Machine-learning estimates, not calculations

{"formula": "HfO₂", "sg": "Pca2₁", "case": "defect pair of Cu at an interstitial site and a substitutional I impurity at the O site", "xc": "ML-predicted HSE06", "binding energy (positive if they attract) (I_O(-1) + Cu_i(-3) → I_O–Cu_i(-4)) [eV]": 0.8}
{"formula": "zinc-blende SiGe", "case": "defect pair of F at an interstitial site and a substitutional Zn impurity at the Ge site, an ordered alloy", "xc": "ML-HSE06", "binding energy (positive if they attract) (Zn_Ge(-2) + F_i(+1) → Zn_Ge–F_i(-1)) [eV]": 1.08}